Estimates, from a fitted model

Columns: ML-estimated compression modulus [gigapascals]; ML-estimated thermal conductivity κ [W/(m K)]
LaDySe3 is 68 1.14
Mg0.78Fe0.22O is 160 10.1
Al2Zn3Ge3O12 is 172 4.11
SrSe2 is 47.0 1.75
Zr0.95Nb0.05C0.96 is 223 28.7
B3N is 181 66
Mg0.54Fe1.46SiO4 is 137 2.85
K2CoI4 is 11.2 0.78
LuZrBi is 79 10.8
Ca0.08Eu0.92O is 105 2.15
Y4FeIn12 is 66 22.1
Y3C2 is 68 7.0
Ba2Dy(CuO2)4 is 110 3.65
MgCr2Se4 is 74 3.29
Cl0.98F0.02 (#64) is 5.7 1.19
Pt15Si4 is 244 20.2